Estimates for ideal, clean interfaces

| Formula | Method | Remark | Work of separation W<sub>sep</sub> [J/m2] |
|---|---|---|---|
| α-Pa (110)/δ-NbN (100) stack | ML-r²SCAN+rVV10 | - | 3.08 |
| orthorhombic YGe<sub>3</sub> (010)/brownmillerite barium indate (100) stack | ML-r²SCAN+rVV10 | this method failed a lab check: work of separation | 3.09 |
| orthorhombic AuSn<sub>4</sub> (001)/fcc gold (111) stack | ML-r²SCAN+rVV10 | - | 1.48 |
| tetragonal CuBSe<sub>2</sub> (101)/cubic zinc sulfide (110) stack | ML-r²SCAN+rVV10 | - | 0.5 |
| cubic indium phosphide (110)/cubic zinc aluminate (110) stack | ML-r²SCAN+rVV10 | - | 1.14 |
| cubic tetrairon nitride (100)/orthorhombic nickel monosilicide (001) stack | ML-r²SCAN+rVV10 | - | 4.12 |
| titanium monosilicide (001) covered by yttrium (0001) | ML-r²SCAN+rVV10 | this method has passed no lab check, and failed one on pairs that react | 2.77 |
| hexagonal scandium diboride (10-11)/hexagonal terbium (10-11) stack | ML-r²SCAN+rVV10 | - | 2.61 |
| orthorhombic platinum silicide (011)/fcc palladium (100) stack | ML-r²SCAN+rVV10 | - | 3.88 |
| tetragonal tantalum dioxide (100)/cubic Ca<sub>3</sub>BiN (110) stack | ML-r²SCAN+rVV10 | this method failed a lab check: work of separation | 1.06 |
| Pm-3m TiRu(110) on F-43m BN(110) | ML-r²SCAN+rVV10 | this method failed a lab check: work of separation | 3.26 |
| cubic scandium trialuminide (100)/cubic niobium carbide (100) stack | ML-r²SCAN+rVV10 | - | 1.91 |
| P63/mmc Ru(0001) on I-42d CuBS2(110) | ML-r²SCAN+rVV10 | this method failed a lab check: work of separation | 1.82 |
| orthorhombic lanthanum yttrium oxide (110)/cuprite cuprous oxide (111) stack | ML-r²SCAN+rVV10 | - | 1.83 |
| tetragonal pentatungsten trisilicide (101)/tetragonal CoPt (101) stack | ML-r²SCAN+rVV10 | - | 4.32 |
| hexagonal scandium diboride (11-20)/body-centered tetragonal indium (101) stack | ML-r²SCAN+rVV10 | - | 2.07 |
| Ag(111) on PbO(001) (litharge structure) | ML-r²SCAN+rVV10 | this method failed a lab check: a work of adhesion's change between two substrates | 0.63 |
| fcc platinum (100)/cubic lanthanum monosulfide (100) stack | ML-r²SCAN+rVV10 | - | 3.27 |
| trigonal dititanium oxide (01-11)/CsCl-type TbZn (100) stack | ML-r²SCAN+rVV10 | - | 2.76 |
| hexagonal Ti<sub>2</sub>GaC (0001)/tetragonal pentavanadium trisilicide (101) stack | ML-r²SCAN+rVV10 | - | 4.34 |
| cubic cobalt monosilicide (111)/hexagonal thulium (0001) stack | ML-r²SCAN+rVV10 | - | 4.44 |
| P6/mmm BaAg5(10-10) on P-62m NaO(10-10) | ML-r²SCAN+rVV10 | this method failed a lab check: work of separation | 1.57 |
| α-Ti<sub>3</sub>SiC<sub>2</sub> (0001)/rhombohedral KLaTe<sub>2</sub> (0001) stack | ML-r²SCAN+rVV10 | this method failed a lab check: work of separation | 0.45 |
| ditantalum boride (101) covered by CuPd (110) | ML-r²SCAN+rVV10 | this method has passed no lab check, and failed one on pairs that react | 4.56 |
| cubic YbHg (111)/rhombohedral chromium germanium telluride (0001) stack | ML-r²SCAN+rVV10 | this method failed a lab check: work of separation | 1.05 |
| orthorhombic PtGeSe (010)/cubic calcium selenide (100) stack | ML-r²SCAN+rVV10 | - | 0.62 |
| Pnma SnS(100) on Pm-3m KZnF3(110) | ML-r²SCAN+rVV10 | - | 0.37 |
| rutile ruthenium dioxide (110)/bcc tungsten (110) stack | ML-r²SCAN+rVV10 | - | 3.9 |
| I4/mmm WSi2(101) on P63/mmc Tl(10-10) | ML-r²SCAN+rVV10 | - | 1.36 |
| cubic Ir<sub>3</sub>Ge<sub>7</sub> (110)/2H-AgAlO<sub>2</sub> (10-10) stack | ML-r²SCAN+rVV10 | this method failed a lab check: work of separation | 1.17 |
| dititanium nitride (101) covered by copper (111) | ML-r²SCAN+rVV10 | this method has passed no lab check, and failed one on pairs that react | 2.8 |
| hexagonal ZrNi<sub>3</sub> (0001)/C15 YNi<sub>2</sub> (111) stack | ML-r²SCAN+rVV10 | - | 4.03 |